Surrogate-model predictions

estimated r2SCAN+rVV10 gives TiRu(111) grown on Ti$_2$AlN(0001) a work of separation of 4.78 J/m².

estimated r2SCAN+rVV10 predicts that P-6m2 MoP(10-10) on P4/nmm NdOBr(001) (remark: this method failed a lab check: work of separation) has a work of separation of 0.27 J/m².

estimated r2SCAN+rVV10 gives RuSi(100) grown on MgWO$_4$(010) a work of separation of 0.93 J/m².

estimated r2SCAN+rVV10 predicts that RhTe(10$\bar{1}$0) grown on ScAlO$_3$(100) (remark: this method failed a lab check: work of separation) has a work of separation of 0.41 J/m².

estimated r2SCAN+rVV10 predicts that ScNbO$_4$(110) grown on Ca$_2$PI(10$\bar{1}$4) has a work of separation of 0.8 J/m².

estimated r2SCAN+rVV10 predicts that BaTe$_3$(001) grown on AlAs(100) has a work of separation of 1.78 J/m².

estimated r2SCAN+rVV10 predicts that Al(110) grown on ScTe(10$\bar{1}$0) has a work of separation of 0.5 J/m².

estimated r2SCAN+rVV10 predicts that AlAs(100) grown on Sr$_2$Nb$_2$O$_7$(010) has a work of separation of 1.07 J/m².